Estimated by a model fitted to DFT

NbTe<sub>4</sub>(100) (P4/mcc) on a SrTl(110) (Pm-3m) substrate by ML-estimated r²SCAN+rVV10 → work of separation 1.14 J/m²